Surrogate-model predictions

estimated r2SCAN+rVV10 predicts that hexagonal ZrB2(10-11) on top of zircon-type TbAsO4(110) (remark: this method failed a lab check: work of separation) has a work of separation per unit area of 1.7 J/m². estimated r2SCAN+rVV10 predicts that tetragonal Ta2Si(211) on top of rhombohedral B6As(10-11) (remark: this method failed a lab check: work of separation) has a work of separation per unit area of 3.5 J/m². estimated r2SCAN+rVV10 predicts that rhombohedral La4Ti3O12(10-14) on top of monoclinic BiO2(100) has a work of separation per unit area of 1.3 J/m². estimated r2SCAN+rVV10 predicts that Nb(110) bonded to In2O3(01−12) (corundum type) (remark: this method failed a lab check: a work of adhesion's change between two substrates) has an interface separation energy of 3.4 J/m². estimated r2SCAN+rVV10 predicts that P6/mmm LaCu2(10-11) on Fm-3m ScB12(100) has a work of separation per unit area of 3.1 J/m². estimated r2SCAN+rVV10 gives tetragonal WB(001) on top of rhombohedral KNdTe2(10-14) (remark: this method failed a lab check: work of separation) a work of separation per unit area of 1 J/m². estimated r2SCAN+rVV10 gives Pm-3n Nb3Ge(111) on R-3m Sb(0001) a work of separation per unit area of 2.3 J/m². estimated r2SCAN+rVV10 predicts that cubic MgAu(110) on top of rhombohedral Bi(0001) has a work of separation per unit area of 0.8 J/m². estimated r2SCAN+rVV10 gives hexagonal BaAg5(11-21) on top of cubic ZrB12(100) a work of separation per unit area of 2.1 J/m². estimated r2SCAN+rVV10 gives hexagonal Nb2AlC(0001) on top of cubic MgPd(100) a work of separation per unit area of 4.1 J/m². estimated r2SCAN+rVV10 predicts that F-43m Li2AgSb(110) on Pca21 ZrO2(100) has a work of separation per unit area of 0.9 J/m². estimated r2SCAN+rVV10 gives C2/c BiVO4(010) on Fm-3m K2SnCl6(100) a work of separation per unit area of 0.3 J/m². estimated r2SCAN+rVV10 gives Cmcm BaPd(010) on Pnma SrCaGe(001) (remark: this method failed a lab check: work of separation) a work of separation per unit area of 0.7 J/m². estimated r2SCAN+rVV10 predicts that hexagonal TaB2(10-12) on top of orthorhombic BaAu2P4(001) (remark: this method failed a lab check: work of separation) has a work of separation per unit area of 3.1 J/m². estimated r2SCAN+rVV10 predicts that tetragonal TaAs(001) on top of cubic Rb2Se(111) (remark: this method failed a lab check: work of separation) has a work of separation per unit area of 0.6 J/m². estimated r2SCAN+rVV10 gives trigonal Ag2F(01-11) on top of body-centered tetragonal In(101) a work of separation per unit area of 1.3 J/m². estimated r2SCAN+rVV10 predicts that tetragonal MoO2(100) on top of cubic LaPt2(111) has a work of separation per unit area of 3 J/m². estimated r2SCAN+rVV10 gives Fm-3m Ag(111) on Fm-3m Yb(110) a work of separation per unit area of 1.9 J/m². estimated r2SCAN+rVV10 predicts that Fddd TiSi2(001) on Pm-3m UO3(110) (remark: this method failed a lab check: work of separation) has a work of separation per unit area of 1.9 J/m². estimated r2SCAN+rVV10 predicts that trigonal Si3N4(10-10) on top of C-type Pr2O3(110) has a work of separation per unit area of 2.5 J/m². estimated r2SCAN+rVV10 gives tetragonal TaO2(100) on top of tetragonal MoSi2(101) a work of separation per unit area of 1.6 J/m². estimated r2SCAN+rVV10 gives rhombohedral BaTiO3(11-20) on top of tetragonal CdSiAs2(110) a work of separation per unit area of 1.2 J/m². estimated r2SCAN+rVV10 predicts that tetragonal TiGa3(001) on top of trigonal PtSe2(0001) has a work of separation per unit area of 1.4 J/m². estimated r2SCAN+rVV10 gives Pm-3m NbRh3(100) on P63/mmc Dy(10-10) a work of separation per unit area of 4.2 J/m².